All values below are estimates from a machine-learned model of what the named method would give, not calculations or measurements. Some random noise has been added.

Within surrogate r2SCAN+rVV10, the relaxed work of separation (cost per unit area of detaching the film, with the impurity on the more favourable face) for Cu(111) deposited over 11.7 C atoms per square nanometre on N-ended tungsten carbide-type TaN(10-12) (remark: this method has passed no lab check, and failed one on pairs that react) comes to 2.1 J/m2.
For the pair binding strength (energy by which the neutral pair lies below its separate neutral constituents) for an interstitial F atom and one Sb atom in place of a host Ge atom on neighbouring sites in SiGe, ordered as zinc blende (the real alloy is random), the surrogate HSE06 value is about 1.5 eV.
Note that the surrogate HSE06 neutral complex binding energy for substitutional La on the Hf site with the Br-on-O substitution as its nearest neighbour in polar orthorhombic HfO2 is 4.4 eV.
In the surrogate r2SCAN+rVV10 description of an interface holding C at 6.0 atoms per nm² between Mo(110) and polar orthorhombic hafnia-type ZrO2(210) (remark: this method failed a lab check: a work of adhesion's change between two substrates), the relaxed interfacial work of separation is 1.58 J/m2.
What does surrogate r2SCAN give for the segregation energy (dopant energy at the best interface site minus that inside the semiconductor) of an extra Pt atom between lattice sites at the junction of RhSi (FeSi type) and SiGe(001) (remark: an idealized interface)? about -2.4 eV.
The value we adopt for the surrogate r2SCAN solute segregation energy (energy with the dopant at its preferred interface site less that with it in the semiconductor) of an interstitial H atom at the boundary between Si(110) and a film of ZrMo2 (remark: an idealized interface) is -1.0 eV.
The surrogate r2SCAN+rVV10 number for the relaxed separation energy per unit area of the Na(110)/B-ended MoB2(0001) (rhombohedral MoB2 structure) interface with 9.9e14 atoms/cm² of B (remark: this method has passed no lab check, and failed one on pairs that react) is 1.69 J/m2.
Surrogate r2SCAN dopant segregation energy for the Ca5Ge3/SiGe(001) heterointerface hosting the O interstitial (remark: an idealized interface): -2.3 eV.
For anatase TiO2 with a single Ni atom replacing Ti sitting right next to Na substituting for Ti, we find the surrogate HSE06 pair dissociation energy (energy needed to split the neutral pair into isolated neutral defects) to be 0.1 eV.
The work of adhesion (energy per area to part the interface into relaxed surfaces, leaving the impurity where the energy is lower) for HfO2(001) (baddeleyite structure) covered first with S at 7.6 atoms per nm² and then with Pt(111) (remark: this method failed a lab check: a work of adhesion's change between two substrates), according to surrogate r2SCAN+rVV10, is 0.6 J/m2.
The surrogate r2SCAN functional places the segregation energy (energy change on moving the dopant from inside the semiconductor to its most stable interface site) for the S-on-Si substitution at the interface between amorphous Ga2O3 and Si(001) (remark: an idealized interface; a learned potential made the glass) at -1.8 eV.
Estimated binding energy (separated minus paired, all defects neutral) for the 1NN complex of Nb on the C sublattice with one Mn atom in place of a host C atom in C (surrogate HSE06): 4.6 eV.
Within surrogate r2SCAN, the relaxed work of separation (cost per unit area of detaching the film, with the impurity on the more favourable face) for the Pb(111)/Pb-ended tetragonal perovskite-type PbTiO3(100) interface after the addition of S impurities at 9.8e14 cm⁻² (remark: not checked against measurements) comes to about 0.1 J/m².
The relaxed separation work (lower of the values for leaving the impurity on the film or on the substrate) that surrogate r2SCAN+rVV10 assigns to a layer of Sb(0001) on a substrate of wurtzite-type ZnO(10-10) with 8.0e14 O atoms per square centimetre sandwiched between them (remark: this method failed a lab check: a work of adhesion's change between two substrates) is about 0.5 J/m².
The short answer is that the surrogate HSE06 defect-pair binding energy (all species neutral, positive for attraction) for one Ga atom in place of a host Ge atom and Pd occupying one Si site on neighbouring sites in SiGe, ordered as zinc blende (the real alloy is random) is 0.5 eV.
The pair binding strength (energy by which the neutral pair lies below its separate neutral constituents) that surrogate HSE06 assigns to substitutional H on the Si site with one Mo atom in an interstitial position as its nearest neighbour in Si (Fd-3m) is about 2.30 eV.
Estimated pairing energy (isolated neutral defects minus neutral pair, positive if bound) for the V_Se defect paired with Sb on the W sublattice at nearest-neighbour distance in bulk 2H-WSe2 (surrogate HSE06): 2.1 eV.
